Estimates for ideal, clean interfaces

surrogate r²SCAN+rVV10 gives RbYS2(0001) covered by trigonal La2O3(01-11) an interfacial work of separation of 0.19 J m-2.
surrogate r²SCAN+rVV10 predicts that the Ca(111)/wurtzite-type ZnO(10−10) interface (remark: this method failed a lab check: a work of adhesion's change between two substrates) has an interfacial work of separation of 1.77 J m-2.
surrogate r²SCAN+rVV10 predicts that CaWO4(001) covered by VRh3(100) (remark: this method failed a lab check: work of separation) has an interfacial work of separation of 1.99 J m-2.
surrogate r²SCAN+rVV10 predicts that Pnma Ca2Si(100) on R-3m KErTe2(10-14) has an interfacial work of separation of 0.87 J m-2.